These calculated values have been blurred a little, so none is exact

{"formula": "diamond cubic Si", "case": "substitutional Pt atom neighboring a substitutional In atom", "xc": "approximate HSE06", "(1+/0) level relative to the valence band maximum [eV]": 0.15}
{"formula": "monoclinic HfZrO₄", "sg": "Pc", "case": "substitutional Y on the Zr site neighboring substitutional W on the Hf site, an ordered alloy", "xc": "approximate HSE06", "remark": "some electrons of W_Hf–Y_Zr(-4) may be the host's own", "(3-/4-) level relative to the valence band maximum [eV]": 5.36}
{"formula": "monoclinic HfO2", "sg": "P21/c", "case": "Sc on Hf's site next to Si on Hf's site", "xc": "approximate HSE06", "(1-/2-) level relative to the valence band maximum [eV]": 4.85}
{"formula": "4H-SiC", "case": "H at an interstitial site neighboring substitutional Cl on the C site", "xc": "approximate HSE06", "(1+/0) level relative to the valence band maximum [eV]": 2.28}
{"formula": "A-La₂O₃", "case": "missing O atom neighboring substitutional N on the O site", "xc": "approximate HSE06", "remark": "a level of N_O–v_O may be missing", "(2-/3-) level relative to the valence band maximum [eV]": 5.54}